formula  theory  remark  result
In0.25Al0.4375Ga0.3125N/In0.1875Al0.8125N on GaN(0001)  ML-HSE06 + SOC  this method failed a lab check  CBO (second layer relative to the first layer) 0.6 eV
aluminum lanthanum silicon oxide glass (La/(Al+La+Si) = 0.31, Si/(Al+La+Si) = 0.07)  an ML model of a learned potential  -  ρ_mass 4.1 g/cc
film of MoP(0001) on In2Se3(10-10)  ML-r²SCAN+rVV10  this method failed a lab check  interfacial work of separation 2.4 J/m2
zirconium niobium oxide glass (Nb/(Zr+Nb) = 0.05)  ML-r²SCAN+rVV10  a learned potential made the glass  mass density ρ_m 5.5 g/cc